# Properties predicted by machine learning for known or invented materials

- MoO2(100)–Al(111) interface: ML-r²SCAN+rVV10 (remark: this method failed a lab check) work of separation 1.79 J/m²
- amorphous In23.9Zn14.4W2.9O58.8: ML-DFT-r2SCAN (remark: a learned potential made the glass) static dielectric constant 16.5
- trigonal SrTiPd2As2 [P-3m1]: ML-DFT-HSE06 predicted band gap 0.00 eV
- In0.0625Al0.9375As0.0625P0.9375/GaAs0.5P0.5 on GaAs(001): ML-HSE06 + SOC (remark: this method failed a lab check) hole barrier from the first layer into the second -0.70 eV
- tetragonal MgWNi14 [P4/mmm]: ML-DFT-r2SCAN formation energy 0.00 eV per atom
- CuZn/diamond(110) Schottky contact: ML-r²SCAN with HSE06 band edges (remark: this method failed a lab check) electron barrier 4.20 eV
- a-La0.5Si0.5O1.07N0.46 on single-layer WSe2: ML-r²SCAN with hybrid band edges (remark: a learned potential made the glass; this method failed a lab check) electron barrier 2.32 eV
- triclinic C12H5N5O2S6 (1-11) [P-1], from the bulk band edges: ML-DFT-HSE06 ionization energy 5.73 eV